Approximate values: calculated results with some random noise added.

Q: What is the approximate r²SCAN with hybrid band edges hole barrier for a-Al₀.₆Zr₀.₄O₁.₄₆N₀.₁₆ in contact with InAs (remark: a learned potential made the glass; this method failed its lab check)? A: 2.67 eV.
What does approximate r²SCAN+rVV10 with HSE06 band edges give for the hole barrier of tetragonal BPO₄(100) with a trigonal Ta₂C(0001) overlayer (remark: this method failed a lab check: a barrier's change between two metals on one substrate)? 5.8 eV.
For a system consisting of GdB₂ on Si(001) (remark: this method failed its lab check; 4f levels left out), the approximate r²SCAN with HSE06 band edges hole barrier is about 0.70 eV.
[approximate r²SCAN+rVV10 with HSE06 band edges] The hole barrier for rhombohedral RbIO₃(112̄0) with a fcc Cu(110) overlayer (remark: this method failed a lab check: a barrier's change between two metals on one substrate) is about 3.38 eV.
Property: hole barrier; system: trigonal Ge₂Sb₂Te₅(0001) with a monoclinic Hf₂Te(001) overlayer (remark: this method failed a lab check: a barrier's change between two metals on one substrate); approximate r²SCAN+rVV10 with HSE06 band edges value: about 0.06 eV.
[approximate r²SCAN with hybrid band edges] The hole barrier for amorphous Dy0.7Y0.3O1.5 on 3C-SiC (remark: a learned potential made the glass; this method failed its lab check; 4f levels left out) is 0.4 eV.
